Surrogate-model predictions

Crystal, Space group, Case, Theory, Remark, Result
zinc-blende GaAs, F-43m, Be on Ga's site next to Li on Ga's site, estimated HSE06 hybrid DFT, -, binding energy Eb (energy cost of separating the pair) for neutral defects 0.18 eV
low quartz (SiO2), -, defect pair of carbon at the oxygen position and a silicon monovacancy, ML-predicted HSE06 hybrid DFT, shallow levels aren't counted, E(0/+1) - E_VBM 3.84 eV
ceria (CeO2), Fm-3m, Sc on Ce's site next to interstitial N, ML-estimated HSE06 hybrid DFT, shallow levels aren't counted, E(−1/0) - E_VBM 2.42 eV
corundum Al2O3, -, "vacancy-mediated arsenic diffusion on the oxygen sublattice, -1 charge state", estimated HSE06 hybrid DFT, -, migration barrier 4.81 eV
2H-WS2, P63/mmc, defect pair of aluminum at the tungsten position and phosphorus at the tungsten position, ML-HSE06 hybrid DFT, shallow levels aren't counted, E(−2/−1) - E_VBM 0.56 eV
HfSiO4, I41/amd, defect pair of boron at the silicon position and germanium at the silicon position, ML-predicted HSE06 hybrid DFT, -, binding energy Eb (energy cost of separating the pair) for neutral defects 0.13 eV
diamond-cubic Ge, -, "Cr(i) diffusion, neutral", surrogate r2SCAN meta-GGA, -, migration barrier 0.6 eV
CuAu-I ordered In0.5Ga0.5As, -, "defect pair of beryllium in an interstitial position and copper in an interstitial position, ordered alloy", ML-HSE06 hybrid DFT, -, binding energy Eb (energy cost of separating the pair) for neutral defects -0.08 eV
fluorite-type CaF2, -, "Co(i) diffusion, neutral", surrogate r2SCAN meta-GGA, -, migration barrier 0.99 eV
baddeleyite (ZrO2), -, defect pair of selenium at the oxygen position and carbon in an interstitial position, ML-estimated HSE06 hybrid DFT, -, binding energy Eb (energy cost of separating the pair) for Se(O)× + C(i)× -> (Se(O)-C(i))× 0.48 eV
wurtzite AlN, -, "vacancy-mediated bromine diffusion on the nitrogen sublattice, -1 charge state", ML-estimated HSE06 hybrid DFT, -, migration barrier 5.03 eV
bixbyite In2O3, Ia-3, Mg on In's site next to Na on In's site, surrogate HSE06 hybrid DFT, shallow levels aren't counted, E(−2/−1) - E_VBM 1.55 eV
rutile TiO2, -, "Mo(i) diffusion, +2 charge state", ML-r2SCAN meta-GGA, -, migration barrier 1.74 eV
cubic Sc2O3, Ia-3, defect pair of copper at the scandium position and a scandium monovacancy, estimated HSE06 hybrid DFT, -, binding energy Eb (energy cost of separating the pair) for Cu(Sc)′′ + V(Sc)′′′ -> (Cu(Sc)-V(Sc))′′′′′ -1.1 eV
rutile GeO2, -, defect pair of beryllium at the germanium position and an oxygen monovacancy, estimated HSE06 hybrid DFT, -, binding energy Eb (energy cost of separating the pair) for Be(Ge)′′ + V(O)•• -> (Be(Ge)-V(O))× 2.65 eV
zinc-blende ZnS, F-43m, Ag on Zn's site next to Mn on Zn's site, ML-estimated HSE06 hybrid DFT, -, binding energy Eb (energy cost of separating the pair) for Ag(Zn)′ + Mn(Zn)′ -> (Ag(Zn)-Mn(Zn))′′ -0.39 eV
zincblende InP, F-43m, defect pair of molybdenum at the indium position and tin at the indium position, surrogate HSE06 hybrid DFT, shallow levels aren't counted, E(+2/+3) - E_VBM 0.18 eV
zincblende Si0.5Ge0.5, F-43m, "defect pair of palladium at the germanium position and oxygen in an interstitial position, ordered alloy", ML-HSE06 hybrid DFT, shallow levels aren't counted, E(−2/−1) - E_VBM 1.07 eV
β-Si3N4, P63/m, defect pair of carbon at the silicon position and zirconium at the silicon position, ML-predicted HSE06 hybrid DFT, -, binding energy Eb (energy cost of separating the pair) for neutral defects 0.73 eV
romarchite (SnO), -, defect pair of tungsten at the tin position and an oxygen monovacancy, ML-HSE06 hybrid DFT, -, binding energy Eb (energy cost of separating the pair) for neutral defects 0.29 eV
wurtzite GaN, -, defect pair of carbon in an interstitial position and hydrogen in an interstitial position, ML-estimated HSE06 hybrid DFT, shallow levels aren't counted, E(−1/0) - E_VBM 3.17 eV
4H-SiC, -, defect pair of a carbon monovacancy and potassium in an interstitial position, surrogate HSE06 hybrid DFT, shallow levels aren't counted, E(+1/+2) - E_VBM 1.14 eV
baddeleyite-type HfO2, -, defect pair of sulfur at the oxygen position and vanadium in an interstitial position, estimated HSE06 hybrid DFT, -, binding energy Eb (energy cost of separating the pair) for S(O)•••• + vanadium(i)••• -> (S(O)-vanadium(i))••••••• -1.95 eV
zincblende CdTe, -, "C(i) diffusion, +2 charge state", ML-estimated r2SCAN meta-GGA, -, migration barrier 0.8 eV